* BaLa2Sn2 (P4/mbm): ML-DFT-r2SCAN elastic tensor component C44 29.4 GPa
* HfBr3 (P63/mcm): ML-r2SCAN+rVV10 elastic tensor component C44 8.4 GPa
* Ba6Si2N (P2_1/c): ML-DFT-r2SCAN elastic tensor component C44 14.3 GPa
* Al4Si2CB (P-3m1): ML-DFT-r2SCAN elastic tensor component C44 63.4 GPa
* Ca2PdCu3Ge4 (P-4m2): ML-DFT-r2SCAN elastic tensor component C44 32.0 GPa
* Ca2MnZr3O9 (calcium manganese zirconium oxide) (P-3): ML-DFT-r2SCAN elastic tensor component C44 47.6 GPa
* Ca2Ni4InGe3 (calcium nickel indium germanide) (P-4m2): ML-DFT-r2SCAN elastic tensor component C44 43.9 GPa
* MnTi3O6 (manganese titanium oxide) (R-3): ML-DFT-r2SCAN elastic tensor component C44 72.6 GPa
* intermetallic Co3Rh4Pt (P6_3/mmc): ML-DFT-r2SCAN elastic tensor component C44 95.8 GPa
* Ca6Ni2HN2O4 (P1): ML-DFT-r2SCAN elastic tensor component C44 55.3 GPa
* intermetallic CoNi4Cu11 (R3m): ML-DFT-r2SCAN elastic tensor component C44 55.5 GPa
* K3HPtO4 (C2/c): ML-DFT-r2SCAN elastic tensor component C44 17.0 GPa
* BaIn2Zn2P (P4/mmm): ML-DFT-r2SCAN elastic tensor component C44 24.9 GPa
* intermetallic Sr2ZrRhAl4 (Amm2): ML-DFT-r2SCAN elastic tensor component C44 25.1 GPa
* CdGaSbSe (R3m): ML-r2SCAN+rVV10 and r2SCAN elastic tensor component C44 20.4 GPa
* La2RhCu3 (Pmm2): ML-DFT-r2SCAN elastic tensor component C44 12.5 GPa
* CuInSnSe4 (I-4): ML-DFT-r2SCAN elastic tensor component C44 28.1 GPa
* intermetallic Sr4CaMg3Al4 (I-4): ML-DFT-r2SCAN elastic tensor component C44 20.9 GPa
* CuInTiS3 (copper indium titanium sulfide) (P2_1/m): ML-DFT-r2SCAN elastic tensor component C44 20.6 GPa
* intermetallic HfMn3Rh4 (Im-3m): ML-DFT-r2SCAN elastic tensor component C44 100.2 GPa
* C5H9PrN2O8 (C2221): ML-r2SCAN+rVV10 elastic tensor component C44 12.7 GPa
* PdGe (palladium germanide) (P6/mmm): ML-DFT-r2SCAN elastic tensor component C44 45.4 GPa
* HgCaSc2Se4 (P2/m): ML-r2SCAN+rVV10 elastic tensor component C44 27.6 GPa
* intermetallic Gd4MgSn4Pd3 (Pnma): ML-DFT-r2SCAN elastic tensor component C44 44.9 GPa
* Ge2Fe12P7 (P-6): ML-DFT-r2SCAN elastic tensor component C44 106.7 GPa
* ScNiSb3Pt3 (P-3m1): ML-DFT-r2SCAN elastic tensor component C44 33.6 GPa
* intermetallic Fe5Ni5Ir2 (C2/m): ML-DFT-r2SCAN elastic tensor component C44 120.4 GPa
* V3SbO8 (P1): ML-r2SCAN+U elastic tensor component C44 90.5 GPa
* Ba2CuSi2O7 (P-421m): ML-r2SCAN and HSE06 elastic tensor component C44 35.2 GPa
* Ca3NiO4 (calcium nickel oxide) (R-3c): ML-r2SCAN+U elastic tensor component C44 74.4 GPa
* TaNiPtZn (I-4m2): ML-DFT-r2SCAN elastic tensor component C44 99.4 GPa
* Ti8Al4C3O (P-3m1): ML-DFT-r2SCAN elastic tensor component C44 121.2 GPa